These calculated values have been blurred a little, so none is exact

{"compound": "GaN", "system": "Ga monovacancy complexed with Cd at the Ga position (V_Ga–Cd_Ga)", "method": "approximate HSE06", "remark": "Cd_Ga–v_Ga(+2) can rearrange into a lower defect; the host may rearrange around Cd_Ga–v_Ga(+2); Cd_Ga–v_Ga(+1) can rearrange into a lower defect; the host may rearrange around Cd_Ga–v_Ga(+1); Cd_Ga–v_Ga can rearrange into a lower defect", "transition level above valence band (+2/+1) [eV]": 0.91}
{"compound": "α-quartz SiO₂", "space_group": "P3₂21", "system": "K interstitial (Kᵢ)", "method": "approximate HSE06", "remark": "the host may rearrange around K_i(-1)", "transition level above valence band (+1/-1) [eV]": 6.33}
{"compound": "AlN", "system": "H interstitial complexed with C at the N position (Hᵢ–C_N)", "method": "approximate HSE06", "transition level above valence band (0/-2) [eV]": 4.77}
{"compound": "β-Si₃N₄", "system": "O interstitial complexed with Mg at the Si position (Oᵢ–Mg_Si)", "method": "approximate HSE06", "remark": "Mg_Si–O_i can rearrange into a lower defect", "transition level above valence band (-1/-2) [eV]": 1.86}
{"compound": "4H-SiC", "system": "Ga at the Si position complexed with B at the C position (Ga_Si–B_C)", "method": "approximate HSE06", "remark": "B_C–Ga_Si(+4) can rearrange into a lower defect; B_C–Ga_Si(+4) may not be converged; at or just beyond a band edge in HSE06", "transition level above valence band (+4/0) [eV]": 0.21}
{"compound": "2H-WSe₂", "system": "Ta at the W position complexed with N at the Se position (Ta_W–N_Se)", "method": "approximate HSE06", "transition level above valence band (-1/-2) [eV]": 1.22}
{"compound": "sapphire (Al₂O₃)", "system": "N at the O position complexed with C at the Al position (N_O–C_Al)", "method": "approximate HSE06", "transition level above valence band (0/-2) [eV]": 5.92}
{"compound": "monoclinic InGaZnO₄", "space_group": "P2/m", "system": "Sn at the In position complexed with N at the O position (Sn_In–N_O), an ordered alloy", "method": "approximate HSE06", "transition level above valence band (+1/0) [eV]": 0.7}
{"compound": "Si", "system": "substitutional N dopant complexed with a substitutional Au dopant (N_Si–Au_Si)", "method": "approximate HSE06", "transition level above valence band (0/-1) [eV]": 0.45}
{"compound": "HfO2", "space_group": "Pca21", "system": "C on O's site next to a vacancy of O", "method": "approximate HSE06", "transition level above valence band (+3/+2) [eV]": 2.39}
{"compound": "zircon-type ZrSiO₄", "system": "O monovacancy complexed with P at the Si position (V_O–P_Si)", "method": "approximate HSE06", "transition level above valence band (+1/0) [eV]": 4.96}
{"compound": "MgO", "space_group": "Fm-3m", "system": "Ga on Mg's site next to Ti on Mg's site", "method": "approximate HSE06", "transition level above valence band (+3/+2) [eV]": 2.57}